Surrogate-model predictions

crystal & symmetry & case & method & remark & result \\
\hline
c-BN & - & $\mathrm{K_{i}}$-$\mathrm{C_{N}}$ associate & ML-HSE06 hybrid DFT & shallow levels aren't counted & E(+1/0) - E$_{VBM}$ 0.39 eV \\
wurtzite AlN & P6$_{3}$mc, No. 186 & $\mathrm{Cl_{i}}$-$\mathrm{Li_{Al}}$ associate & ML-predicted HSE06 hybrid DFT & shallow levels aren't counted & E(+1/0) - E$_{VBM}$ 0.77 eV \\
low quartz (SiO$_{2}$) & - & $\mathrm{Sn_{Si}}$-$\mathrm{Lu_{Si}}$ associate & ML-predicted HSE06 hybrid DFT & shallow levels aren't counted & E(-1/-2) - E$_{VBM}$ 7.09 eV \\
wurtzite GaN & - & $\mathrm{Vac_{Ga}}$-$\mathrm{As_{Ga}}$ associate & surrogate HSE06 hybrid DFT & shallow levels aren't counted & E(+2/+1) - E$_{VBM}$ 0.42 eV \\
corundum (Al$_{2}$O$_{3}$) & - & $\mathrm{K_{i}}$-$\mathrm{Vac_{Al}}$ associate & ML-HSE06 hybrid DFT & shallow levels aren't counted & E(-1/-2) - E$_{VBM}$ 1.71 eV \\